# Neural-network predictions for possibly hypothetical materials

- MgZr2 in P2/m: ML-r²SCAN predicted VBM–CBM gap 0.00 eV